Estimates, from a fitted model

Columns: ML-estimated Debye temperature [K]; ML-estimated Young's modulus [GPa]
Nb5Ge3B: 474 297
GdCr2B2: 476 216
LaSi3AuS9: 240 40.3
N2Ru (I4/mmm): 689 492
LaCuP0.5As1.5: 286 108
SrGa0.3Al0.7Ge: 278 85
ZrNiBi: 258 134
Zr2Fe0.1Pd0.9: 245 104
K2As3Rh3: 221 61
Mg0.96Co0.04O: 911 293
LaO13: 242 26.6
MoAsSiRh: 371 220
PtZn2: 266 117
Pb0.7Ba1.3YCo3O6.85: 342 133
V2Fe0.289Ni0.561Se4 (C2/m): 268 94
TbO(NO3): 374 87